Estimates, from a fitted model

ML-estimated electron affinity χ [eV]:
lithium rubidium antimonide Li₂RbSb 1.9
Br0.8H0.2 4.3
GeH10C6Br3N4 3.1
Li₂ZnSiSe₄ 3.0
Te₀.₄₉Se₀.₅₁ 4.6
Ag₂HTe₂ClC₂O₂ 3.4
Zn₃WSe₂S₃ 4.0
GeH5CS3O2 3.2
Cs3K3Na6Sb4 1.3
calcium beryllium phosphide Ca₂BeP₂ 2.1
cesium sodium phosphide CsNa₂P 1.3
CsCa0.98Gd0.02Br1.1I1.9 1.6
SnS₀.₁O₁.₉ 5.8
ordered K₂.₅Rb₀.₅N 1.7
sodium cadmium iron oxide Na₁₅CdFe₃O₁₃ 1.6
magnesium oxide Mg₅O₁₂ 1.8
yttrium bismuth oxide Y₀.₂Bi₁.₈O₃ 2.4
Ca2ZnP2 2.3
BeSnHg₃Te₄Se 4.4